Nb<sub>2</sub>HfCdO<sub>8</sub> [#15]; ML-HSE06; predicted E<sub>gap</sub> 5.08 eV